Surrogate-model predictions for possibly hypothetical materials (not calculations).

tetragonal C₁₆H₂₀Fe₄TeN₄O₂₀ (I4̄2m) by ML-r2SCAN+rVV10 shifted to the HSE06 gap → refractive index at 589 nm (across c) 1.79
Sr6Au2O (P-31m) by ML-r2SCAN → density 4.92 g/cm³
tetragonal Bi₂TaHf₄ (I4/mcm) by ML-r2SCAN → formation energy with spin-orbit coupling -0.18 eV/atom
Ba5Ca10Te12S3 (P2/m) by ML-r2SCAN+rVV10 → isochoric specific heat at 298 K 0.267 J/(g K)
CoMoF5 (I-4) by ML-r2SCAN+U → density 4.38 g/cm³
amorphous Si11S64Se25 by ML-r2SCAN+rVV10 (remark: a learned potential made the glass) → mean coordination 2.2
ZrTiMoO6 (Pc) by ML-HSE06 → estimated least direct gap 1.59 eV
cubic Al₂AuTi (P4̄3m) by ML-r2SCAN → colour CIELAB (L*) 73.1
Ca₅Au₂ on In₂AsP(001) by ML-r2SCAN with HSE06 band edges (remark: this method failed a lab check) → hole barrier 1.16 eV
tetragonal CoSr₃OP₂ (P4/mmm) by ML-r2SCAN → largest spin moment within a sphere 1.75 μB
MgMnB2O5 (P-1) by ML-r2SCAN+U shifted to the HSE06 gap → refractive index at long wavelengths 1.69
monoclinic SbTeO₄ (C2/c) by ML-r2SCAN → least unscreened plasma energy over polarisations 0.92 eV